Formula & Space group & Functional & Result \\
\hline
In$_2$TeS$_4$ & P4$_2$/mcm, tetragonal & ML-DFT-r2SCAN & r2SCAN high-frequency relative permittivity 6.84 \\
monoclinic AgBe4S7O16 & No. 12 & ML-DFT-r2SCAN & r2SCAN high-frequency relative permittivity 3.37 \\
Cd$_3$In$_2$S$_6$ & R3, rhombohedral & ML-DFT-HSE06 & ε$_{inf}$ 5.13 \\
SnN$_3$O$_8$ & C2/c, monoclinic & ML-DFT-HSE06 & ε$_{inf}$ 2.90 \\